Machine-learning estimates, not calculations

| formula | space group | case | method | result |
|---|---|---|---|---|
| CuAu-I ordered InGaAs2 | P-4m2 | Be on Ga's site next to Hf on In's site, an ordered alloy | ML-predicted HSE06 hybrid DFT | binding energy (positive if they attract) (between neutral defects) 0.88 eV |
| alpha-aluminium oxide | - | defect pair of a tungsten-for-aluminum substitution and a nitrogen-for-oxygen substitution | ML-estimated HSE06 hybrid DFT | binding energy (positive if they attract) (N_O(+1) + W_Al(+3) → N_O–W_Al(+4)) -0.67 eV |
| cubic diamond (carbon) | - | defect pair of substitutional germanium and substitutional chlorine | ML-predicted HSE06 hybrid DFT | binding energy (positive if they attract) (Cl_C(+1) + Ge_C(0) → Cl_C–Ge_C(+1)) 0.37 eV |
| 4H-carborundum | P63mc, no. 186 | defect pair of interstitial sodium and an arsenic-for-silicon substitution | ML-estimated HSE06 hybrid DFT | binding energy (positive if they attract) (As_Si(+1) + Na_i(+1) + 2 e⁻ → As_Si–Na_i(0)) 0.35 eV |
| HfZrO4 (hafnium zirconate) | Pc, no. 7 | defect pair of interstitial beryllium and a lanthanum-for-hafnium substitution, modeled as an ordered alloy | estimated HSE06 hybrid DFT | binding energy (positive if they attract) (La_Hf(-1) + Be_i(-2) → La_Hf–Be_i(-3)) 0.3 eV |
| InGaZnO4 | P2/m | Li on Zn's site next to Mg on Ga's site, an ordered alloy | surrogate HSE06 hybrid DFT | binding energy (positive if they attract) (between neutral defects) 0.29 eV |
| alpha-quartz SiO2 | P3221 | Sc on Si's site next to interstitial K | ML-HSE06 hybrid DFT | binding energy (positive if they attract) (between neutral defects) 7.42 eV |
| hafnon (hafnium orthosilicate) | - | defect pair of interstitial potassium and a niobium-for-hafnium substitution | ML-predicted HSE06 hybrid DFT | binding energy (positive if they attract) (Nb_Hf(0) + K_i(+1) → Nb_Hf–K_i(+1)) 0.31 eV |
| monoclinic hafnium dioxide | - | defect pair of interstitial beryllium and a barium-for-hafnium substitution | ML-HSE06 hybrid DFT | binding energy (positive if they attract) (between neutral defects) 6.93 eV |
| β-trisilicon tetranitride | - | defect pair of a zirconium-for-silicon substitution and an oxygen-for-nitrogen substitution | estimated HSE06 hybrid DFT | binding energy (positive if they attract) (between neutral defects) 1.13 eV |
| CaF2 (calcium difluoride) | Fm-3m, no. 225 | defect pair of an yttrium-for-calcium substitution and a sulfur-for-fluorine substitution | ML-HSE06 hybrid DFT | binding energy (positive if they attract) (S_F(+3) + Y_Ca(+1) → S_F–Y_Ca(+4)) -1.13 eV |
| diamond cubic elemental silicon | Fd-3m, no. 227 | defect pair of substitutional palladium and substitutional nitrogen | ML-HSE06 hybrid DFT | binding energy (positive if they attract) (N_Si(0) + Pd_Si(-1) → N_Si–Pd_Si(-1)) 1.78 eV |
| hexagonal La2O3 | P-3m1 | Cl on O's site next to Ge on La's site | ML-estimated HSE06 hybrid DFT | binding energy (positive if they attract) (Cl_O(+3) + Ge_La(+1) → Cl_O–Ge_La(+4)) 0.65 eV |
| wurtzite aluminium nitride | P63mc, no. 186 | defect pair of interstitial sodium and interstitial hydrogen | estimated HSE06 hybrid DFT | binding energy (positive if they attract) (H_i(-1) + Na_i(+1) → H_i–Na_i(0)) 0.93 eV |
| alpha-beryllia | - | defect pair of interstitial potassium and a boron-for-beryllium substitution | ML-predicted HSE06 hybrid DFT | binding energy (positive if they attract) (B_Be(-3) + K_i(+1) → B_Be–K_i(-2)) 3.76 eV |
| cubic indium sesquioxide | - | defect pair of interstitial beryllium and a silver-for-indium substitution | ML-estimated HSE06 hybrid DFT | binding energy (positive if they attract) (Fermi level at mid-gap) 2.31 eV |
| 2H-tungsten(IV) selenide | - | defect pair of an oxygen-for-selenium substitution and an aluminum-for-tungsten substitution | ML-HSE06 hybrid DFT | binding energy (positive if they attract) (Al_W(-2) + O_Se(0) → Al_W–O_Se(-2)) 0.4 eV |
| alpha-quartz germanium oxide | - | defect pair of a phosphorus-for-germanium substitution and a lithium-for-germanium substitution | ML-HSE06 hybrid DFT | binding energy (positive if they attract) (Li_Ge(0) + P_Ge(+1) → Li_Ge–P_Ge(+1)) 1.15 eV |
| tetragonal SrTiO3 | I4/mcm | Zr on Sr's site next to interstitial Co | ML-HSE06 hybrid DFT | binding energy (positive if they attract) (Zr_Sr(0) + Co_i(+1) → Zr_Sr–Co_i(+1)) 0.43 eV |
| hexagonal gallium(III) nitride | - | defect pair of the gallium vacancy and a magnesium-for-gallium substitution | ML-estimated HSE06 hybrid DFT | binding energy (positive if they attract) (Mg_Ga(-1) + v_Ga(0) → Mg_Ga–v_Ga(-1)) 0.03 eV |
| 2H-tungsten disulphide | P63/mmc, no. 194 | defect pair of a rhenium-for-tungsten substitution and an arsenic-for-tungsten substitution | estimated HSE06 hybrid DFT | binding energy (positive if they attract) (As_W(-1) + Re_W(+1) → As_W–Re_W(0)) 0.44 eV |
| wurtzite zinc(II) oxide | P63mc, no. 186 | defect pair of interstitial chromium and a strontium-for-zinc substitution | ML-estimated HSE06 hybrid DFT | binding energy (positive if they attract) (Sr_Zn(0) + Cr_i(+2) → Sr_Zn–Cr_i(+2)) 0.12 eV |
| beta-gallia | C2/m, no. 12 | defect pair of interstitial lithium and an indium-for-gallium substitution | ML-estimated HSE06 hybrid DFT | binding energy (positive if they attract) (Fermi level at mid-gap) 0.03 eV |
| sphalerite zinc(II) selenide | - | defect pair of interstitial hydrogen and a gallium-for-zinc substitution | surrogate HSE06 hybrid DFT | binding energy (positive if they attract) (between neutral defects) 2.15 eV |
| zinc-blende boron nitride | - | defect pair of an aluminum-for-boron substitution and a silver-for-boron substitution | ML-HSE06 hybrid DFT | binding energy (positive if they attract) (Ag_B(+1) + Al_B(0) → Ag_B–Al_B(+1)) 0.17 eV |
| zinc-blende indium(III) phosphide | F-43m, no. 216 | defect pair of the indium self-interstitial and a manganese-for-indium substitution | ML-estimated HSE06 hybrid DFT | binding energy (positive if they attract) (Fermi level at mid-gap) 1.8 eV |
| rhombohedral perovskite lanthanum aluminum oxide | - | defect pair of interstitial chlorine and interstitial carbon | ML-estimated HSE06 hybrid DFT | binding energy (positive if they attract) (between neutral defects) 1.06 eV |
| diamond-cubic germanium | - | defect pair of interstitial nitrogen and a germanium vacancy | ML-HSE06 hybrid DFT | binding energy (positive if they attract) (v_Ge(0) + N_i(+1) → v_Ge–N_i(+1)) 2.08 eV |
| monoclinic zirconium oxide | - | defect pair of interstitial vanadium and a gallium-for-zirconium substitution | ML-predicted HSE06 hybrid DFT | binding energy (positive if they attract) (Ga_Zr(-1) + vanadium_i(0) → Ga_Zr–vanadium_i(-1)) 0.68 eV |
| periclase (magnesia) | - | defect pair of interstitial lithium and a scandium-for-magnesium substitution | ML-predicted HSE06 hybrid DFT | binding energy (positive if they attract) (Sc_Mg(0) + Li_i(+1) → Sc_Mg–Li_i(+1)) 0.13 eV |
| 2H-MoS2 | P63/mmc | Re on Mo's site next to Zn on Mo's site | estimated HSE06 hybrid DFT | binding energy (positive if they attract) (Re_Mo(0) + Zn_Mo(-2) → Re_Mo–Zn_Mo(-2)) 0.99 eV |
| rutile SnO2 | P42/mnm | Hf on Sn's site next to Nb on Sn's site | ML-predicted HSE06 hybrid DFT | binding energy (positive if they attract) (Hf_Sn(0) + Nb_Sn(+1) → Hf_Sn–Nb_Sn(+1)) 0.16 eV |